Output of a DFT surrogate for possibly hypothetical materials (not first-principles results)

According to ML-r2SCAN+U, Cu3Lu5O12 (Pc, No. 7) (remark: without LO-TO splitting) has a top optical phonon of 674 cm-1.

According to ML-r²SCAN, HfScSi (Pbam, No. 55) (remark: without LO-TO splitting) has a top optical phonon of 337 cm-1.